# ML estimates

## film of Sb(0001) on NaF(001) (rock salt structure)
ML-r2SCAN+rVV10 results
remark: this method failed a lab check
interfacial work of separation: 0.2 J/m²

## film of Zn(0001) on Mo-terminated Mo3Si(110) (A15 structure)
ML-r2SCAN+rVV10 results
remark: this method failed a lab check
interfacial work of separation: 3.2 J/m²

## film of TiAl(101) on Ta2C(0001) (anti-CdI2 structure)
ML-r2SCAN+rVV10 results
remark: this method failed a lab check
interfacial work of separation: 4.6 J/m²

## film of In(101) on Si3N4(10−10) (β-silicon nitride structure)
ML-r2SCAN+rVV10 results
remark: this method failed a lab check
interfacial work of separation: 1.5 J/m²

## W(110) on TaN-ended TaN(11−21) (ε-TaN structure)
ML-r2SCAN+rVV10 results
remark: this method failed a lab check
interfacial work of separation: 4.0 J/m²

## film of Cu(001) on TiSi2(010) (C49 structure)
ML-r2SCAN+rVV10 results
remark: this method failed a lab check
interfacial work of separation: 3.1 J/m²

## film of Ta(110) on Mo2N(100) (anti-anatase structure)
ML-r2SCAN+rVV10 results
remark: this method failed a lab check
interfacial work of separation: 4.6 J/m²

## film of Ru(0001) on MoSi2(001) (molybdenum disilicide structure)
ML-r2SCAN+rVV10 results
remark: this method failed a lab check
interfacial work of separation: 4.9 J/m²

## film of Ce(001) on ZrO2(101) (tetragonal zirconia structure)
ML-r2SCAN+rVV10 results
remark: this method failed a lab check
interfacial work of separation: 1.8 J/m²

## film of Hf(0001) on SrO(110) (rock salt structure)
ML-r2SCAN+rVV10 results
remark: this method failed a lab check
interfacial work of separation: 2.0 J/m²

## film of Tl(0001) on ZrO2-terminated BaZrO3(001) (cubic perovskite structure)
ML-r2SCAN+rVV10 results
remark: this method failed a lab check
interfacial work of separation: 0.6 J/m²

## Ru(0001) on Al-ended Ta2AlC(0001) (211 MAX structure)
ML-r2SCAN+rVV10 results
remark: this method failed a lab check
interfacial work of separation: 4.9 J/m²

## film of Mg(0001) on AlF3(10−10) (rhombohedral trifluoride structure)
ML-r2SCAN+rVV10 results
remark: this method failed a lab check
interfacial work of separation: 0.4 J/m²

## Ru(0001) on Ti-ended Ti2AlC(0001) (211 MAX structure)
ML-r2SCAN+rVV10 results
remark: this method failed a lab check
interfacial work of separation: 5.9 J/m²

## W(110) on Ni2Si(100) (Co2Si structure)
ML-r2SCAN+rVV10 results
remark: this method failed a lab check
interfacial work of separation: 4.7 J/m²

## Pb(001) on SiO2(001) (α-cristobalite structure)
ML-r2SCAN+rVV10 results
remark: this method failed a lab check
interfacial work of separation: 1.0 J/m²

## CuPd(110) on LiGaO2(010) (β-NaFeO2 structure)
ML-r2SCAN+rVV10 results
remark: this method failed a lab check
interfacial work of separation: 1.4 J/m²

## Rh(001) on TaN(10−11) (ε-TaN structure)
ML-r2SCAN+rVV10 results
remark: this method failed a lab check
interfacial work of separation: 4.4 J/m²

## film of Rh(001) on GaPO4(01−12) (berlinite structure)
ML-r2SCAN+rVV10 results
remark: this method failed a lab check
interfacial work of separation: 1.2 J/m²

## film of Ga(010) on Ti-terminated Ti2AlC(0001) (211 MAX structure)
ML-r2SCAN+rVV10 results
remark: this method failed a lab check
interfacial work of separation: 3.7 J/m²

## film of CuAu(101) on MgF2(100) (rutile structure)
ML-r2SCAN+rVV10 results
remark: this method failed a lab check
interfacial work of separation: 0.3 J/m²

## film of Tl(0001) on NaCl(001) (rock salt structure)
ML-r2SCAN+rVV10 results
remark: this method failed a lab check
interfacial work of separation: 0.3 J/m²

## film of Cu(111) on Sc2O3(110) (bixbyite structure)
ML-r2SCAN+rVV10 results
remark: this method failed a lab check
interfacial work of separation: 1.1 J/m²

## film of Ni(111) on MoB(112) (α-MoB structure)
ML-r2SCAN+rVV10 results
remark: this method failed a lab check
interfacial work of separation: 4.5 J/m²

## TiN(001) on ZrO2(001) (baddeleyite structure)
ML-r2SCAN+rVV10 results
remark: this method failed a lab check
interfacial work of separation: 1.4 J/m²

## film of Ti(0001) on BeAl2O4(101) (olivine structure)
ML-r2SCAN+rVV10 results
remark: this method failed a lab check
interfacial work of separation: 2.5 J/m²

## film of CoAl(110) on MgWO4(010) (wolframite structure)
ML-r2SCAN+rVV10 results
remark: this method failed a lab check
interfacial work of separation: 0.7 J/m²

## film of Fe(110) on Re-terminated ReB2(0001) (rhenium diboride structure)
ML-r2SCAN+rVV10 results
remark: this method failed a lab check
interfacial work of separation: 5.3 J/m²

## Pd(111) on ScN(001) (rock salt structure)
ML-r2SCAN+rVV10 results
remark: this method failed a lab check
interfacial work of separation: 2.2 J/m²

## Ag(111) on ZrSi(111) (FeB structure)
ML-r2SCAN+rVV10 results
remark: this method failed a lab check
interfacial work of separation: 2.1 J/m²

## film of Ba(110) on K-terminated KMgF3(001) (cubic perovskite structure)
ML-r2SCAN+rVV10 results
remark: this method failed a lab check
interfacial work of separation: 0.3 J/m²

## film of Cu(001) on ThO2(110) (fluorite structure)
ML-r2SCAN+rVV10 results
remark: this method failed a lab check
interfacial work of separation: 1.1 J/m²